Surrogate-model predictions

P63/m Ti3Se4(10-10) on P-3m1 SnS2(0001) by ML-predicted r2SCAN+rVV10 (remark: this method failed a lab check: work of separation) → work per unit area to separate the interface into two free surfaces 1.15 J m-2
tetragonal W<sub>5</sub>Si<sub>3</sub> (110)/tetragonal CdSnAs<sub>2</sub> (110) interface by ML-predicted r2SCAN+rVV10 (remark: this method failed a lab check: work of separation) → work per unit area to separate the interface into two free surfaces 2.32 J m-2
anti-Ruddlesden–Popper Ca<sub>4</sub>Bi<sub>2</sub>O (001)/cubic Mg<sub>2</sub>Sn (110) interface by ML-predicted r2SCAN+rVV10 → work per unit area to separate the interface into two free surfaces 0.88 J m-2
cubic VN (100)/trigonal PtSe<sub>2</sub> (0001) interface by ML-predicted r2SCAN+rVV10 → work per unit area to separate the interface into two free surfaces 0.66 J m-2
I41md TaP(101) on I-42m Cu2HgGeS4(103) by ML-predicted r2SCAN+rVV10 (remark: this method failed a lab check: work of separation) → work per unit area to separate the interface into two free surfaces 1.92 J m-2
cubic CdTe (100)/cubic BaSnO<sub>3</sub> (100) interface by ML-predicted r2SCAN+rVV10 → work per unit area to separate the interface into two free surfaces 0.88 J m-2
Be (0001) on a Co2Si-type Ni<sub>2</sub>Si (100) substrate by ML-predicted r2SCAN+rVV10 (remark: this method has passed no lab check, and failed one on pairs that react) → reversible work per unit area to separate the interface into two free surfaces 3.19 J m-2
fcc Au (111)/tetragonal Ni<sub>3</sub>P (110) interface by ML-predicted r2SCAN+rVV10 → work per unit area to separate the interface into two free surfaces 2.16 J m-2
trigonal Hf<sub>2</sub>N<sub>2</sub>S (0001)/tetragonal GeO<sub>2</sub> (100) interface by ML-predicted r2SCAN+rVV10 → work per unit area to separate the interface into two free surfaces 0.46 J m-2
CsCl-type HoHg (100)/cubic AlAs (110) interface by ML-predicted r2SCAN+rVV10 (remark: this method failed a lab check: work of separation) → work per unit area to separate the interface into two free surfaces 2.14 J m-2
tetragonal BiOBr (001)/trigonal SrZn<sub>2</sub>P<sub>2</sub> (10-11) interface by ML-predicted r2SCAN+rVV10 → work per unit area to separate the interface into two free surfaces 0.45 J m-2
tetragonal HgCdTe<sub>2</sub> (100) [zincblende (110)]/double perovskite Ca<sub>3</sub>WO<sub>6</sub> (010) interface by ML-predicted r2SCAN+rVV10 → work per unit area to separate the interface into two free surfaces 0.48 J m-2